Values estimated by a neural network for materials that may not exist (not first-principles results)

[ML-r2SCAN+rVV10] ML ZrSe3/Au(100): ideal work of separation (unrelaxed) = 1.02 J m⁻²
[ML-r2SCAN+rVV10] ML PdSe2/Ag(111): ideal work of separation (unrelaxed) = 0.99 J m⁻²